80.9TiO2–12.8SiO2–6.4Al2O3 glass (mol%) was studied in ML-r2SCAN+rVV10 (remark: a learned potential made the glass), where its dens. equals 3.61 g/cm3.
Within ML-r2SCAN+rVV10, 37.1P2O5–35.3Ta2O5–27.6HfO2 glass (mol%) (remark: a learned potential made the glass) is found to have a dens. of 5.40 g/cm3.
65SiO2–19TiO2–16HfO2 glass (mol%) was studied in ML-r2SCAN+rVV10 (remark: a learned potential made the glass), where its dens. equals 3.42 g/cm3.
Within ML-r2SCAN+rVV10, amorphous N55Si22Zr18Zn5 oxide (remark: a learned potential made the glass) is found to have a dens. of 3.52 g/cm3.
Ga24Sb21Te46Se9 glass was studied in ML-r2SCAN+rVV10 (remark: a learned potential made the glass), where its dens. equals 5.48 g/cm3.
72.1Nb2O5–20.2Ga2O3–7.7ZnO glass (mol%) was studied in ML-r2SCAN+rVV10 (remark: a learned potential made the glass), where its dens. equals 4.35 g/cm3.
amorphous Ti52Pb48 oxide was studied in ML-r2SCAN+rVV10 (remark: a learned potential made the glass), where its dens. equals 6.44 g/cm3.
Within ML-r²SCAN, glassy Ti50Co25B25 (remark: a learned potential made the glass) is found to have a dens. of 5.68 g/cm3.
Within ML-r2SCAN+rVV10, 38.9Al2O3–47.2ZrO2–13.9TiO2 glass (mol%) (remark: a learned potential made the glass) is found to have a dens. of 4.17 g/cm3.
77.3WO3–15.3Nb2O5–7.4La2O3 glass (mol%) was studied in ML-r2SCAN+rVV10 (remark: a learned potential made the glass), where its dens. equals 5.19 g/cm3.
Within ML-r2SCAN+rVV10, amorphous N83Nb13W4 oxynitride with 65% N (remark: a learned potential made the glass) is found to have a dens. of 3.54 g/cm3.
35.3Lu2O3–19.8La2O3–17.2Al2O3–27.6HfO2 glass (mol%) was studied in ML-r2SCAN+rVV10 (remark: a learned potential made the glass), where its dens. equals 7.52 g/cm3.
Within ML-r2SCAN+rVV10, 54.1ZnO–17.6Y2O3–28.2TiO2 glass (mol%) (remark: a learned potential made the glass) is found to have a dens. of 5.09 g/cm3.
Within ML-r²SCAN, Fe41B50Zr9 glass (remark: a learned potential made the glass) is found to have a dens. of 6.49 g/cm3.
glassy Co33B27Nb17Ni23 was studied in ML-r²SCAN (remark: a learned potential made the glass), where its dens. equals 8.23 g/cm3.
35.9In2O3–35Ga2O3–15.4SnO2–13.7ZnO glass (mol%) was studied in ML-r2SCAN+rVV10 (remark: a learned potential made the glass), where its dens. equals 6.17 g/cm3.
Hf0.78Zr0.18Si0.04O0.959N0.694 glass was studied in ML-r2SCAN+rVV10 (remark: a learned potential made the glass), where its dens. equals 8.98 g/cm3.
Within ML-r2SCAN+rVV10, 42.7TeO2–17.3La2O3–16Al2O3–24PbO glass (mol%) (remark: a learned potential made the glass) is found to have a dens. of 5.79 g/cm3.
Ag17Ge7S71Se5 glass was studied in ML-r2SCAN+rVV10 (remark: a learned potential made the glass), where its dens. equals 3.58 g/cm3.
69.1WO3–21.2Lu2O3–9.7TiO2 glass (mol%) was studied in ML-r2SCAN+rVV10 (remark: a learned potential made the glass), where its dens. equals 6.54 g/cm3.
Within ML-r2SCAN+rVV10, Hf0.84Lu0.16O0.66N0.84 glass (remark: a learned potential made the glass) is found to have a dens. of 10.10 g/cm3.
Si0.54Zr0.39Al0.07O1.454N0.341 glass was studied in ML-r2SCAN+rVV10 (remark: a learned potential made the glass), where its dens. equals 3.72 g/cm3.
Within ML-r2SCAN+rVV10, amorphous Sn72Ba28 oxide (remark: a learned potential made the glass) is found to have a dens. of 6.04 g/cm3.
glassy Fe58B32Ta10 was studied in ML-r²SCAN (remark: a learned potential made the glass), where its dens. equals 8.74 g/cm3.